# Output of a DFT surrogate for known or invented materials

| Crystal | Symmetry | Functional | Spacing between the uppermost valence band and the next one of like spin [eV] |
|---|---|---|---|
| Mo2CaO4 | I4_1/amd | ML-r²SCAN+U | 0.022 |
| Mn2MgCaP4S16 | C2/m | ML-r²SCAN+U | 0.022 |
| ZnNiF4 | I-4 | ML-r2SCAN | 0.033 |
| U2TlO6 | Imma | ML-r²SCAN+U | 0.349 |
| C12H12Cu2N2Si10 | P-1 | ML-r²SCAN+rVV10 | 0.078 |
| O16H12CuN8 | C2/c | ML-r²SCAN+rVV10 | 0.097 |
| C24H20Fe3N10O10 | P-1 | ML-r²SCAN+rVV10 | 0.040 |
| UAgCs2Cl8 | P2/m | ML-r²SCAN+U | 0.167 |
| Ru2MgBaO8 | P-3 | ML-r2SCAN | 0.007 |
| VNb2O5 | Cmc2_1 | ML-r2SCAN | 0.058 |
| Ta2CrZn2O8 | P-1 | ML-r²SCAN+U | 1.073 |
| Si10H10Cl4MnN2 | C2/c | ML-r²SCAN+rVV10 | 0.008 |
| NiAl2GeO6 | R3 | ML-r²SCAN+U | 0.004 |
| BiAlMoO6 | P42nm | ML-r2SCAN | 0.178 |
| Li2MgCdCo4F16 | Cmmm | ML-r²SCAN+U | 0.020 |
| Co2CaSr2O6 | R-3m | ML-r²SCAN+U | 0.030 |
| Ni2Ge3O8 | Cmce | ML-r²SCAN+U | 0.007 |
| V3ZrO9 | P2_1 | ML-r²SCAN+U | 0.006 |
| Ba3Ir2HfO9 | P63/mmc | ML-r2SCAN | 0.002 |
| EuCrBF6 | P1 | ML-r²SCAN+U | 0.098 |
| Cr4FeMgSe8 | F-43m | ML-r2SCAN | 0.057 |
| AlFeCu2O4 | P-3m1 | ML-r²SCAN+U | 0.000 |
| BiCrY2O8 | Cmmm | ML-r²SCAN+U | 0.283 |
| V2Co2RaO8 | R-3 | ML-r²SCAN+U | 0.025 |
| Fe2MgS4 | Cmcm | ML-r²SCAN+U | 0.041 |
| CeKS2 | R-3m | ML-r²SCAN+rVV10 | 1.823 |
| CrMn4F10 | R-3m | ML-r²SCAN+U | 0.502 |
| Ag2VF5 | C2/c | ML-r²SCAN+U | 0.011 |
| NiPuBr6 | P-31m | ML-r²SCAN+U+rVV10 | 0.038 |
| IrSrBa3O6 | R-3c | ML-r2SCAN | 0.008 |
| TaCrTlO6 | C2 | ML-r2SCAN | 0.129 |
| CeSm3Sc4O12 | C2/m | ML-r²SCAN+U | 1.912 |